Estimated by a model fitted to DFT

We ran surrogate r2SCAN on Cd_Al + V_Al complex in the -4 charge state in AlN (P63mc) (wurtzite) and found that its rate-limiting migration barrier is 2.41 eV.
When the Mo_Hf-Be_i complex in monoclinic HfO2 is calculated with ML-predicted HSE06, the charge-neutral pair binding energy is 0.55 eV.
We ran surrogate HSE06 on Sc occupying one Al site adjacent to a single Ga atom replacing Al in theta-Al2O3 (C2/m) and found that its charge-conserving binding energy for Ga_Al(0) + Sc_Al(+1) → Ga_Al–Sc_Al(+1) is -0.01 eV.
We ran estimated r2SCAN on As_Si with a neighbouring V_Si with charge +3 in 3C-SiC and found that its kinetic barrier to long-range diffusion is 5.69 eV.
When a single Zn interstitial directly beside a single H interstitial in wurtzite ZnO (P63mc) is calculated with ML-HSE06, the equilibrium binding energy at the conduction band's bottom is -0.23 eV.
We ran ML-HSE06 on the Ta_Zr-Ni_i complex in monoclinic ZrO2 and found that its fixed-charge binding energy (q = +1) is 0.22 eV.
We ran surrogate HSE06 on a nearest-neighbor pair of interstitial cobalt and phosphorus in place of one silicon atom in Si-I and found that its charge-conserving binding energy for P_Si(+1) + Co_i(0) → P_Si–Co_i(+1) is -0.05 eV.
When a complex of iron at a gallium site and a sodium interstitial in InGaZnO4 (P2/m) (an ordered alloy) is calculated with ML-HSE06, the binding energy of the pair in charge state 0 is 0.62 eV.
When interstitial Fe beside substitutional Li on the Si sublattice in beta-Si3N4 (P63/m) is calculated with ML-estimated HSE06 (remark: shallow levels aren't counted), the transition level for 0/-1 relative to the VBM is 2.06 eV.